# Approximate values from a learned model for possibly hypothetical materials (not simulated directly)

When amorphous Nb55La45 oxide is calculated with ML-r²SCAN+rVV10 (remark: a learned potential made the glass), the Young's modulus is 75 GPa.

We ran ML-DFT-r2SCAN on Rh2Pt5Ru2FeLa3 (#69) and found that its estimated band gap is 0.0 eV.

When Mo2ZrO6 (#60) is calculated with ML-DFT-r2SCAN, the shear modulus is 88 GPa.

When Ga12AgLa4 (#229) is calculated with ML-DFT-r2SCAN, the bulk modulus is 69 GPa.

When the HfO2–crystalline CoTiN2 interface is calculated with ML-DFT-r2SCAN (remark: a learned potential made the glass), the unrelaxed work of separation is 1.8 J/m².

We ran ML-DFT-r2SCAN on a (001) slab of MnMo5W6 (#2) and found that its work function is 4.7 eV.

When MgBeCdHgS4 (P1) is calculated with ML-r²SCAN+rVV10, the hole mass is 1.2 m_e.

We ran ML-DFT-HSE06 on P vacancy in Zn2Sn2As3P (C2) (remark: further charges may be stable) and found that its transition level above valence band (+1/0) is 0.4 eV.